formula & space group & system & theory & remark & result \\
\hline
CaAu2S2 & I41/amd & (100) surface & ML-r²SCAN+rVV10 & - & ionization energy 5.20 eV \\
magnesium arsenide MgAs$_{4}$ & P4$_{1}$2$_{1}$2, no. 92 & B replacing As (BAs) & ML-r²SCAN with HSE06 band edges & further charges may be stable & transition level above valence band (0/-1) 0.65 eV \\
niobium phosphide Nb$_{2}$P & Pnma, no. 62 & P and Nb on each other's sites, charge: 0 & ML-r²SCAN & - & energy to exchange two nearby atoms 4.71 eV \\
Sc$_{3}$SbO$_{6}$ & R$\bar{3}$, no. 148 & - & ML-r²SCAN & - & electronic permittivity by r2SCAN 4.98 \\
intermetallic Ca$_{4}$Au$_{5}$Sn$_{3}$ & Imma, no. 74 & - & ML-r²SCAN & - & predicted band gap 0.00 eV \\
Ni$_{2}$Ge$_{3}$O$_{8}$ & Imma, no. 74 & C replacing Ge (CGe) & ML-DD-RSH-CAM & further charges may be stable & transition level above valence band (+1/0) 1.86 eV \\
intermetallic YNiSn & Pnma, no. 62 & - & ML-r²SCAN & - & energy of formation -0.70 eV/atom \\
TaMnNb$_{5}$SbS$_{12}$ & P4/mbm, no. 127 & (100) face & ML-r²SCAN+rVV10 & - & surface energy 0.60 J/m2 \\
Sc$_{4}$SiO$_{8}$ & C2/m, no. 12 & Sc and Si on each other's sites, charge: 0 & ML-r²SCAN & - & energy to exchange two nearby atoms 0.80 eV \\
melt-quenched amorphous silicon boron potassium oxide (Si$_{0.56}$B$_{0.33}$K$_{0.11}$O$_{1.67}$) & - & - & ML-r²SCAN+rVV10 & a learned potential made the glass & formation energy -2.80 eV/atom \\
zinc cobalt tantalum nitride Zn$_{3}$CoTaN$_{4}$ & Pm, no. 6 & - & ML-r²SCAN & - & predicted band gap 0.09 eV \\
P-3m1 HfS2(0001) on P-421m BaS3(101) & - & - & ML-r²SCAN+rVV10 with HSE06 band edges & - & valence offset (film less substrate) -1.06 eV \\